Surrogate-model predictions

I4/mmm ZrH2(101) on I4/mcm CuAl2(110) was studied in ML-r²SCAN+rVV10, where its ideal work of separation equals 2.04 J/m².
Within ML-r²SCAN+rVV10, the FeB (210) (Pnma)/Hf<sub>3</sub>Al<sub>3</sub>C<sub>5</sub> (0001) (P6<sub>3</sub>/mmc) interface is found to have an ideal work of separation of 2.89 J/m².
Within ML-r²SCAN+rVV10, the ZrGe (110) (Pnma)/TaB (001) (Cmcm) interface is found to have an ideal work of separation of 3.37 J/m².
Within ML-r²SCAN+rVV10, the NiSb<sub>2</sub> (101) (Pnnm)/V<sub>6</sub>Si<sub>5</sub> (110) (Ibam) interface is found to have an ideal work of separation of 2.09 J/m².
Within ML-r²SCAN+rVV10, Ag(001) on LaPO4(001) (monazite structure) (remark: this method failed a lab check: a work of adhesion's change between two substrates) is found to have an ideal work of separation of 0.64 J/m².
an Ir (111) coating on Nb<sub>2</sub>O<sub>5</sub> (111) was studied in ML-r²SCAN+rVV10 (remark: this method failed a lab check: a work of adhesion's change between two substrates), where its ideal work of separation equals 1.36 J/m².
the InGaN<sub>2</sub> (100) (Pmc2<sub>1</sub>) [wurtzite (11-20)]/CaZn<sub>2</sub>P<sub>2</sub> (10-11) (P-3m1) interface was studied in ML-r²SCAN+rVV10, where its ideal work of separation equals 1.5 J/m².
Within ML-r²SCAN+rVV10, the Cr<sub>2</sub>AlC (0001) (P6<sub>3</sub>/mmc)/W<sub>5</sub>Si<sub>3</sub> (100) (I4/mcm) interface is found to have an ideal work of separation of 3.79 J/m².
the AuSn<sub>4</sub> (110) (Ccce)/NbN (100) (Fm-3m) interface was studied in ML-r²SCAN+rVV10, where its ideal work of separation equals 1.04 J/m².
Within ML-r²SCAN+rVV10, the FeNi<sub>3</sub> (110) (Pm-3m)/Pt (111) (Fm-3m) interface is found to have an ideal work of separation of 4.86 J/m².
Within ML-r²SCAN+rVV10, the FeAl<sub>3</sub>Si<sub>2</sub> (001) (Pbcn)/TiC (100) (Fm-3m) interface is found to have an ideal work of separation of 3.1 J/m².
Im-3m Cr(110) on P21/c Co2Al9(001) was studied in ML-r²SCAN+rVV10, where its ideal work of separation equals 3.66 J/m².
Within ML-r²SCAN+rVV10, the MoGe<sub>2</sub> (100) (Pnma)/TaB (111) (Cmcm) interface is found to have an ideal work of separation of 3.23 J/m².
the Rh<sub>2</sub>O<sub>3</sub> (001) (Pbcn)/C (110) (Fd-3m) interface was studied in ML-r²SCAN+rVV10, where its ideal work of separation equals 3.74 J/m².
the ZnS (10-10) (P6<sub>3</sub>mc) [4H polytype]/Cs<sub>2</sub>PbCl<sub>6</sub> (111) (Fm-3m) interface was studied in ML-r²SCAN+rVV10, where its ideal work of separation equals 0.46 J/m².
Mg(0001) on W2C(101) (ζ-Fe2N structure) was studied in ML-r²SCAN+rVV10 (remark: this method has passed no lab check, and failed one on pairs that react), where its ideal work of separation equals 2.66 J/m².
Within ML-r²SCAN+rVV10, TiAl(101) on LiYF4(112) (scheelite structure) (remark: this method failed a lab check: a work of adhesion's change between two substrates) is found to have an ideal work of separation of 0.65 J/m².
I4/mmm Y2BiO2(101) on R-3m RbYS2(0001) was studied in ML-r²SCAN+rVV10 (remark: this method failed a lab check: work of separation), where its ideal work of separation equals 0.7 J/m².
the RuAs<sub>2</sub> (101) (Pnnm)/ScPtSb (100) (F-43m) interface was studied in ML-r²SCAN+rVV10, where its ideal work of separation equals 2.22 J/m².
Within ML-r²SCAN+rVV10, the LaZn (100) (Pm-3m)/YAg (100) (Pm-3m) interface is found to have an ideal work of separation of 2.89 J/m².
the InBO<sub>3</sub> (10-11) (R-3c)/GaPO<sub>4</sub> (10-10) (P3<sub>1</sub>21) interface was studied in ML-r²SCAN+rVV10, where its ideal work of separation equals 1.61 J/m².
a Ti (0001) coating on YVO<sub>4</sub> (110) was studied in ML-r²SCAN+rVV10 (remark: this method failed a lab check: a work of adhesion's change between two substrates), where its ideal work of separation equals 2.44 J/m².
a Be (0001) coating on BaO-terminated BaSnO<sub>3</sub> (001) was studied in ML-r²SCAN+rVV10 (remark: this method failed a lab check: a work of adhesion's change between two substrates), where its ideal work of separation equals 0.78 J/m².
the RuAl (100) (Pm-3m)/Ti<sub>2</sub>GaN (0001) (P6<sub>3</sub>/mmc) interface was studied in ML-r²SCAN+rVV10, where its ideal work of separation equals 6.09 J/m².